Bi3O2S3 (I4/mmm, No. 139), H in an interstitial position (H_i) / an ML model of the study of a defect (r2SCAN+rVV10, against HSE06's band edges) (remark: further charges may be stable) / E_form (mid-gap Fermi level, growth conditions favoring the defect): 0.8 eV